Estimated by a model fitted to DFT

[ML-estimated r²SCAN+rVV10] ZrTe(10-11)/Pd₂B(101): W_sep = 2.8 J m-2
[ML-estimated r²SCAN+rVV10] ThNi₂(10-10)/Zr(0001): W_sep = 4.5 J m-2
[ML-estimated r²SCAN+rVV10] Pa-3 MgSe2(110) on Fm-3m Mg2Sn(110): W_sep = 1.6 J m-2
[ML-estimated r²SCAN+rVV10] Cr₃Si(110)/ScS(100): W_sep = 3 J m-2
[ML-estimated r²SCAN+rVV10] Ag(111)/PbZrO₃(011) (remark: this method failed a lab check: work of separation): W_sep = 0.7 J m-2
[ML-estimated r²SCAN+rVV10] CuAu₃(111)/NbRh₃(111): W_sep = 3.7 J m-2
[ML-estimated r²SCAN+rVV10] LaVO₄(010)/SnSe₂(0001): W_sep = 0.2 J m-2
[ML-estimated r²SCAN+rVV10] LaSb(100)/TiC(100): W_sep = 1.1 J m-2
[ML-estimated r²SCAN+rVV10] interface between Ce(111) and MgF₂(100) (remark: this method failed a lab check: a work of adhesion's change between two substrates): W_sep = 0.6 J m-2
[ML-estimated r²SCAN+rVV10] Ti₂GaC(10-10)/TaP(101): W_sep = 2.3 J m-2
[ML-estimated r²SCAN+rVV10] Sc₃InN(110)/Li(110): W_sep = 1.6 J m-2
[ML-estimated r²SCAN+rVV10] Pt(110)/Sc₂Si₂O₇(110) (remark: this method failed a lab check: work of separation): W_sep = 1.1 J m-2
[ML-estimated r²SCAN+rVV10] Al(110)/CaHCl(001) (remark: this method failed a lab check: work of separation): W_sep = 0.2 J m-2
[ML-estimated r²SCAN+rVV10] Cd(0001)/YB₁₂(111): W_sep = 1.8 J m-2
[ML-estimated r²SCAN+rVV10] Mn₅Ge₃(10-10)/NiMnSb(110): W_sep = 2.4 J m-2
[ML-estimated r²SCAN+rVV10] P6/mmm YCu5(10-10) on Cmcm YGe3(010): W_sep = 3 J m-2
[ML-estimated r²SCAN+rVV10] Hf₃Ge₂(100)/Ba₂ZrS₄(001) (remark: this method failed a lab check: work of separation): W_sep = 1.7 J m-2
[ML-estimated r²SCAN+rVV10] PrB₆(111)/Tc(0001): W_sep = 3.1 J m-2
[ML-estimated r²SCAN+rVV10] Mo₂C(010)/Nb₃Sn(110): W_sep = 5.3 J m-2
[ML-estimated r²SCAN+rVV10] RbSmSe₂(10-14)/PdS(110): W_sep = 0.6 J m-2
[ML-estimated r²SCAN+rVV10] LaH₂(110)/Co₂Al₉(101): W_sep = 1.8 J m-2
[ML-estimated r²SCAN+rVV10] I4/mcm Mo5Si3(101) on Cmcm NbB(010): W_sep = 5.4 J m-2
[ML-estimated r²SCAN+rVV10] Fm-3m LaSb(100) on Pm-3m LaSn3(100): W_sep = 1.4 J m-2
[ML-estimated r²SCAN+rVV10] IrGe(001)/trigonal SiO₂(10-10) (remark: this method failed a lab check: work of separation): W_sep = 1.9 J m-2
[ML-estimated r²SCAN+rVV10] PrCd(100)/YPt₂(111): W_sep = 3.2 J m-2
[ML-estimated r²SCAN+rVV10] TaB(010)/InI(010) (remark: this method failed a lab check: work of separation): W_sep = 2 J m-2
[ML-estimated r²SCAN+rVV10] ScTe(10-13)/Ni₃Sn₄(001): W_sep = 1.8 J m-2
[ML-estimated r²SCAN+rVV10] Li(110)/Ti₂N(111): W_sep = 2 J m-2
[ML-estimated r²SCAN+rVV10] Al(001) on ZrSiO4(101) (zircon structure) (remark: this method failed a lab check: a work of adhesion's change between two substrates): W_sep = 1.4 J m-2
[ML-estimated r²SCAN+rVV10] Ti₅Si₄(101)/RbCl(110) (remark: this method failed a lab check: work of separation): W_sep = 0.5 J m-2
[ML-estimated r²SCAN+rVV10] ZrC(100)/Bi(01-12): W_sep = 1.5 J m-2
[ML-estimated r²SCAN+rVV10] Fm-3m TaN(100) on R-3m CaGa2As2(11-20) (remark: this method failed a lab check: work of separation): W_sep = 1.3 J m-2